C1 N2 Sc1 (No. 13) / ML-r²SCAN / estimated E_g 0.38 eV
Mg2 O4 Zr1 (No. 74), Y_Mg defect / ML-HSE (remark: further charges may be stable) / (+/0) defect level above the top of the valence band 4.95 eV
RuB2 contact to Si(001) / ML-r²SCAN / interfacial energy γ 1.20 J m-2
Fe3Cr/a-ZrO2 gate stack, interfacial oxygen 4.5 nm⁻² / ML-r²SCAN (remark: a learned potential made the glass) / unrelaxed work of separation 2.82 J m-2
Y2MgRuO6 (P21/c), Y migration by the vacancy mechanism, charge: 3, path: the easiest / ML-r2SCAN+U on a learned potential's paths / migration barrier 2.61 eV
Al5 Cl24 H16 Pa5 (No. 2) / ML-HSE / estimated E_g 2.19 eV
Cu2 Hg1 S8 Sn3 (No. 166) / ML-HSE / ion-clamped dielectric constant 8.1
NaZnH3 (P21/c) / ML-r²SCAN / hole eff. mass 1.42 m₀
Ag(001)/ZrSi(210) / ML-r2SCAN+rVV10 (remark: this method failed a lab check) / ideal work of separation 2.10 J m-2
Br2 F6 Mg3 O10 Si1 Zn3 (No. 3) / ML-r²SCAN / ε(0) 7.1
I-42m Cu2HgGeS4(110) on P-3m1 CaMg2As2(10-11) / ML-r2SCAN+rVV10 with HSE06 band edges / VBO (Cu2HgGeS4 relative to CaMg2As2) -0.63 eV
Ga1 Hg1 Sb1 Te1 (No. 160), H_i defect / an ML model of the study of a defect (r2SCAN+rVV10, against HSE06's band edges) (remark: further charges may be stable) / defect formation energy at mid-gap under the most favorable growth conditions 1.41 eV
As1 Ca1 Li1 (No. 187), O_As defect / ML-r2SCAN+rVV10 with HSE06 band edges (remark: further charges may be stable) / (+/0) defect level above the top of the valence band 1.12 eV
Ba2 Cu4 Ni1 Sb3 (No. 115) / ML-r²SCAN / formation energy -0.43 eV atom⁻¹
Co4 Fe2 Mn1 S8 Sn1 (No. 2), Co_i diffusion, ion charge: 1, path: the easiest / ML-r2SCAN on a learned potential's paths / migration barrier 0.71 eV
Ge1 Si1 Ti2 V2 (No. 99), Va_V^0 defect, μ_V at the V-rich limit / ML-r²SCAN / ΔE_f 2.54 eV